Estimates, from a fitted model

Columns: ML-estimated band gap [electronvolts]; ML-estimated average volume per atom [Å³]; ML-estimated melting point T_m [K]; ML-estimated formation energy [eV atom⁻¹]; ML-estimated Young's modulus E [GPa]
Si2Sb6Sc3Ir3O22 2.37 13.48 1401 -2.09 108
BaCuSe0.1S0.9F 3.12 19.42 1406 -2.29 79
ZnPdS 1.27 16.20 1261 -0.63 90
Cd0.08Mg0.92Se 3.88 21.4 1570 -1.45 82
Rb1.8Na0.2PtC2 1.94 25.7 1176 -0.11 43.9
Sr8Tb12Fe10O41 2.09 12.86 1974 -3.01 179
PdS0.2Se0.8 0.50 18.68 1153 -0.33 76
Rb2H12C3N6Br2S3 4.30 14.64 513 -0.38 14.5
Sc3AsS3 1.14 20.6 2031 -1.97 108
Te7Zn2MoSe (P21, #4) 0.81 29.3 922 -0.30 39.6
Pb0.5Ba0.5F2 5.65 18.16 1171 -3.22 58
Si0.9Ge0.1C 2.86 10.53 2555 -0.33 430
La2MgO4 5.06 13.77 2213 -3.52 186
Al2Tl2TePbS4 1.84 26.6 1030 -0.79 34.4
Ga1.95Si0.05O3 5.10 10.54 1923 -2.28 217
ZnW0.84Mo0.16O4 3.42 11.38 1415 -2.09 133
Ba0.01Pb0.99O 2.28 19.79 1134 -1.15 41.2
Rb3EuP2O8 3.22 15.79 1412 -2.81 70
P4C 1.26 18.68 741 0.15 43.4
Ce0.98Hf0.02O2 3.24 13.28 2903 -3.80 221
Zr0.9Ti0.1S3 1.81 20.4 1486 -1.56 64
Ca4As2Se 1.72 26.0 1811 -1.56 74
F0.9Ga0.1Na 8.12 13.27 1100 -2.77 62
Na3SCl 3.82 22.7 1141 -1.57 41.8